Pd8SbAg2 in C2/m; ML-r2SCAN; reflectance (650 nm): 63.9 %
SrYb3Sn4Ir4 in P4mm, no. 99; ML-r2SCAN; reflectance (650 nm): 50.4 %